Output of a DFT surrogate (not calculations).

formula & theory & remark & hole barrier from the first layer into the second [eV] \\
\hline
interface of ZnO with AlGaN (62.5% Al), coherently strained to (0001)-oriented GaN & ML-HSE06 with spin–orbit coupling & this method failed a lab check & 0.47 \\
interface of InAlN (18.75% In) with AlGaN (37.5% Al), coherently strained to (0001)-oriented GaN & ML-HSE06 with spin–orbit coupling & this method failed a lab check & -0.06 \\
interface of In$_{0.3125}$Ga$_{0.6875}$As$_{0.75}$Sb$_{0.25}$ with GaAs, coherently strained to (110)-oriented InP & ML-HSE06 with spin–orbit coupling & this method failed a lab check & 0.15 \\
interface of HgCdS (62.5% Hg) with In$_{0.3125}$Al$_{0.6875}$As$_{0.5625}$Sb$_{0.4375}$, coherently strained to (001)-oriented InP & ML-HSE06 with spin–orbit coupling & this method failed a lab check & -0.99 \\
Hg0.3125Cd0.6875S/MgS on InP(001) & ML-HSE06 with spin–orbit coupling & this method failed a lab check & 0.96 \\
In0.625Ga0.375P0.1875Sb0.8125/MgSe on GaSb(001) & ML-HSE06 with spin–orbit coupling & this method failed a lab check & 2.26 \\
Hg0.5Cd0.5Se0.6875Te0.3125/Al0.3125Ga0.6875Sb on GaSb(001) & ML-HSE06 with spin–orbit coupling & this method failed a lab check & -0.55 \\
interface of InAsSb (6.25% Sb) with InAsP (56.25% P), coherently strained to (001)-oriented GaSb & ML-HSE06 with spin–orbit coupling & this method failed a lab check & 0.19 \\
interface of AlAs with InAlAs (75% In), coherently strained to (001)-oriented GaAs & ML-HSE06 with spin–orbit coupling & this method failed a lab check & -0.67 \\
Zn0.3125Cd0.6875Te/Hg0.25Cd0.75Te on Zn0.375Cd0.625Te(001) & ML-HSE06 with spin–orbit coupling & this method failed a lab check & -0.20 \\
interface of Cd$_{0.0625}$Mg$_{0.9375}$Se$_{0.6875}$Te$_{0.3125}$ with InAsP (31.25% P), coherently strained to (001)-oriented GaP$_{0.0625}$Sb$_{0.9375}$ & ML-HSE06 with spin–orbit coupling & this method failed a lab check & -0.94 \\
interface of In$_{0.5}$Al$_{0.5}$As$_{0.75}$P$_{0.25}$ with AlGaSb (43.75% Al), coherently strained to (001)-oriented InP & ML-HSE06 with spin–orbit coupling & this method failed a lab check & -1.03 \\